formula & symmetry & functional & CBM effective mass [m_e] \\
\hline
C10H10BrO5V & #2 & ML-r2SCAN+rVV10 & 15.6 \\
LiMgGa4P5 & #82 & ML-r2SCAN, without spin-orbit coupling, over all directions & 0.40 \\
Mn2MoF7 & I422 & ML-r2SCAN+U & 0.83 \\
La3PdGd5O14 & #150 & ML-r²SCAN & 9.2 \\